Approximate values from a learned model for real and hypothetical materials:

When triclinic C26H22O10 (space group P-1) is calculated with ML-r2SCAN + spin-orbit coupling, the valence-band spin-splitting coefficient α is 0.0000 eV Å.
When GdW4Ge2 (space group Cmmm) is calculated with ML-r2SCAN, the ρλ product along the best axis is 14.1 ×10⁻¹⁶ Ω m².